We note that TaSe0.8S1.2 has an ML-estimated Debye temperature of 213 kelvins.

We note that Ba2Pd(PO4)2 has an ML-estimated Debye temperature of 287 kelvins.

We note that CeNiPt has an ML-estimated Debye temperature of 236 kelvins.

We note that YbCuAs has an ML-estimated Debye temperature of 244 kelvins.

We note that KCo2 has an ML-estimated Debye temperature of 190 kelvins.

We note that SmMnMo2O8 has an ML-estimated Debye temperature of 333 kelvins.

We note that LiSbCu2 has an ML-estimated Debye temperature of 226 kelvins.

We note that Ca4Ir7Ge6 has an ML-estimated Debye temperature of 301 kelvins.

We note that Ti5Ni3 has an ML-estimated Debye temperature of 297 kelvins.

We note that Sr2NiO2I2 has an ML-estimated Debye temperature of 194 kelvins.

We note that LiBr0.8Cl0.2 has an ML-estimated Debye temperature of 284 kelvins.

We note that Ni6W6N has an ML-estimated Debye temperature of 422 kelvins.